ML estimates for possibly hypothetical materials

ML-DFT (r2SCAN) run on BaZnSbTe4 in P-1, at 300 K finished: lattice contribution to thermal conductivity in the isotopically pure limit = 0.48 W m⁻¹ K⁻¹
ML-DFT (r2SCAN) run on CsRb2Cl3O12 in R-3, T = 300 K finished: lattice contribution to thermal conductivity in the isotopically pure limit = 0.62 W m⁻¹ K⁻¹